Rough figures, taken from calculations and perturbed at random

## o-HfO₂ (space group No. 29), Hf-site La paired with Hf-site Sc (LaHf–ScHf)
approximate hybrid DFT (HSE06) results
binding energy Eb ((La_{Hf}–Sc_{Hf})²⁻ from La_{Hf}⁻ + Sc_{Hf}⁻, > 0 is attractive): -0.2 eV

## corundum (Al₂O₃), O-site C paired with O-site C (CO–CO)
approximate hybrid DFT (HSE06) results
remark: a level of C_O–C_O may be missing
binding energy Eb ((C_{O}–C_{O})⁰ from C_{O}⁰ + C_{O}⁰, > 0 is attractive): 3.71 eV

## monoclinic Ga₂O₃, O-site S paired with a Ga monovacancy (SO–VGa)
approximate hybrid DFT (HSE06) results
remark: S_O–v_Ga can rearrange into a lower defect; v_Ga can rearrange into a lower defect
binding energy Eb ((S_{O}–V_{Ga})³⁻ from S_{O}⁰ + V_{Ga}³⁻, > 0 is attractive): 0.62 eV

## 2H-WS2 (space group P63/mmc), Mo on W's site next to N on S's site
approximate hybrid DFT (HSE06) results
binding energy Eb (p-type limit, EF = Ev, > 0 is attractive): -0.03 eV

## AlN, Al-site B paired with Al-site Be (BAl–BeAl)
approximate hybrid DFT (HSE06) results
remark: the host may rearrange around B_Al–Be_Al(+1)
binding energy Eb ((B_{Al}–Be_{Al})⁺ from B_{Al}⁺ + Be_{Al}⁰, > 0 is attractive): 0.4 eV

## bixbyite In₂O₃, O-site F paired with In-site Ga (FO–GaIn)
approximate hybrid DFT (HSE06) results
binding energy Eb ((F_{O}–Ga_{In})⁺ from F_{O}⁺ + Ga_{In}⁰, > 0 is attractive): 0.19 eV

## low quartz (SiO₂), Si-site C paired with Si-site Sn (CSi–SnSi)
approximate hybrid DFT (HSE06) results
binding energy Eb (EF = Ev + Eg/2, > 0 is attractive): 0.63 eV

## anatase TiO₂, Ti-site Y paired with an O monovacancy (YTi–VO)
approximate hybrid DFT (HSE06) results
remark: Y_Ti–v_O(+1) is lower with its parts further apart
binding energy Eb (EF = Ev + Eg/2, > 0 is attractive): 0.08 eV

## cubic Y₂O₃, O-site F paired with Y-site Zr (FO–ZrY)
approximate hybrid DFT (HSE06) results
binding energy Eb ((F_{O}–Zr_{Y})²⁻ from F_{O}⁻ + Zr_{Y}⁻, > 0 is attractive): -0.01 eV

## rutile SnO₂ (space group No. 136), Sn-site Al paired with O-site F (AlSn–FO)
approximate hybrid DFT (HSE06) results
binding energy Eb (p-type limit, EF = Ev, > 0 is attractive): -0.15 eV

## ZrHfO₄ (space group No. 7), Hf-site Si paired with an O interstitial (Si_{Hf}–Oᵢ), ordered mixed crystal
approximate hybrid DFT (HSE06) results
remark: some electrons of Si_Hf–O_i(-4) may be the host's own; Si_Hf–O_i(-4) may not be converged; some electrons of Si_Hf(-2) may be the host's own
binding energy Eb ((Si_{Hf}–Oᵢ)⁴⁻ from Si_{Hf}²⁻ + Oᵢ²⁻, > 0 is attractive): 0.34 eV

## ZnGaInO₄ (space group No. 10), O-site N paired with an In monovacancy (NO–VIn), ordered mixed crystal
approximate hybrid DFT (HSE06) results
remark: N_O–v_In(+2) may not be converged; the host may rearrange around N_O(+2); the host may rearrange around v_In(0)
binding energy Eb ((N_{O}–V_{In})²⁺ from N_{O}²⁺ + V_{In}⁰, > 0 is attractive): 5.71 eV

## diamond cubic Si (space group Fd-3m), S on Si's site next to interstitial N
approximate hybrid DFT (HSE06) results
binding energy Eb (neutral defects, > 0 is attractive): 1.09 eV

## 4H-SiC, H interstitial paired with the H interstitial (Hᵢ–Hᵢ)
approximate hybrid DFT (HSE06) results
binding energy Eb ((Hᵢ–Hᵢ)⁰ from Hᵢ⁻ + Hᵢ⁺, > 0 is attractive): 2.19 eV

## HfSiO4 (space group I41/amd), P on Si's site next to a vacancy of Hf
approximate hybrid DFT (HSE06) results
remark: P_Si–v_Hf(-5) may not be converged; P_Si–v_Hf can rearrange into a lower defect; some electrons of P_Si(-5) may be the host's own; P_Si(-5) may not be converged; v_Hf(-4) may not be converged
binding energy Eb (n-type limit, EF = Ec, > 0 is attractive): -2.29 eV

## cubic diamond (C), Mg substitutional paired with a N substitutional (MgC–NC)
approximate hybrid DFT (HSE06) results
binding energy Eb (neutral defects, > 0 is attractive): 5.5 eV

## MgO, Mg-site Ga paired with Mg-site Li (GaMg–LiMg)
approximate hybrid DFT (HSE06) results
binding energy Eb (EF = Ev + Eg/2, > 0 is attractive): 0.67 eV

## beta-Si₃N₄, Si monovacancy paired with the O interstitial (V_{Si}–Oᵢ)
approximate hybrid DFT (HSE06) results
remark: the host may rearrange around v_Si–O_i(-6); v_Si–O_i(-6) may not be converged; v_Si–O_i can rearrange into a lower defect; v_Si(-4) may not be converged; v_Si can rearrange into a lower defect; the host may rearrange around O_i(-2)
binding energy Eb (n-type limit, EF = Ec, > 0 is attractive): -2.08 eV

## ZnO, O-site F paired with an O monovacancy (FO–VO)
approximate hybrid DFT (HSE06) results
binding energy Eb ((F_{O}–V_{O})³⁺ from F_{O}⁺ + V_{O}²⁺, > 0 is attractive): -0.63 eV

## rhombohedral LaAlO3 (space group R-3c), vacancy of La next to a vacancy of O
approximate hybrid DFT (HSE06) results
binding energy Eb ((V_{La}–V_{O})⁰ from V_{La}²⁻ + V_{O}²⁺, > 0 is attractive): 1.14 eV

## AlAs, As-site C paired with an Al monovacancy (CAs–VAl)
approximate hybrid DFT (HSE06) results
remark: C_As–v_Al can rearrange into a lower defect; v_Al can rearrange into a lower defect
binding energy Eb ((C_{As}–V_{Al})⁻ from C_{As}⁻ + V_{Al}⁰, > 0 is attractive): -0.1 eV

## ZrSiO4 (space group I41/amd), Al on Si's site next to interstitial H
approximate hybrid DFT (HSE06) results
binding energy Eb ((Al_{Si}–Hᵢ)²⁻ from Al_{Si}⁻ + Hᵢ⁻, > 0 is attractive): -0.16 eV

## monoclinic ZrO2 (space group P21/c), C on O's site next to C on O's site
approximate hybrid DFT (HSE06) results
remark: C_O–C_O(+8) has rearranged away from the named sites; C_O–C_O(+8) may not be converged; the host may rearrange around C_O(+4); a level of C_O–C_O may be missing
binding energy Eb ((C_{O}–C_{O})⁸⁺ from C_{O}⁴⁺ + C_{O}⁴⁺, > 0 is attractive): -1.28 eV

## sinoite (Si₂N₂O), O-site F paired with an O-on-N antisite (FO–ON)
approximate hybrid DFT (HSE06) results
remark: the host may rearrange around F_O(0)
binding energy Eb (neutral defects, > 0 is attractive): 2.91 eV